Approximate values: calculated results with some random noise added.

We consider La incorporated on the Hf sublattice neighboring F incorporated on the O sublattice (LaHf–FO) in monoclinic hafnia (P2_1/c), for which the approximate DFT (r2SCAN) complex binding energy (isolated defects minus complex) for (F_O–La_Hf)⁻² formed from F_O⁻¹ + La_Hf⁻¹ is about 0.96 eV.
With approximate r2SCAN (VASP, relaxed, force limit: 0.01), the n-SBH change for the B-on-Si substitution with 2 Ti, 2 Ge and 2 Si neighbours at the a-Ti0.33(Si,Ge)0.67-on-Si0.5Ge0.5 contact (layer 1, site 2, sample 4) is about 0.1 eV.
With approximate r2SCAN+rVV10 with HSE06 band edges, the hole barrier from the bottom layer into the top layer for a PtSeS/MoTeS heterobilayer (remark: this method failed a lab check: barrier for holes) is 0.9 eV.
For Ru migration by the vacancy mechanism in TaC (Fm-3m, rock-salt, on Ta's site, paired with a vacancy of Ta) (remark: The lowest form has the vacancy as far from the guest as the definition allows, so they may repel, and be kept together only by the definition), the approximate DFT (r2SCAN) maximum saddle-point energy of jumps in which the solute moves is 3.3 eV.
The approximate r2SCAN+rVV10 with HSE06 band edges electron barrier from the substrate into the film for CuSbS2(001) [Pnma]/PbTiO3(100) [P4mm] is about -0.94 eV.
Note that the approximate hybrid DFT (HSE06) (+2/+4) charge transition level below the CBM for S on O's site next to a vacancy of O in monoclinic HfO2 (P21/c) (remark: a level of S_O–v_O may be missing) is 3.82 eV.
This section concerns Sc solute in Cu at 850 K, whose ΔG_seg at grain boundaries in approximate DFT (r2SCAN) is about -0.94 eV.
Method: approximate hybrid DFT (HSE06); property: complex binding energy (isolated defects minus complex) for (C_Si–Li_i)⁺¹ formed from C_Si⁰ + Li_i⁺¹; structure: C on Si's site next to interstitial Li in diamond cubic Si (Fd-3m); value: about -0.26 eV.
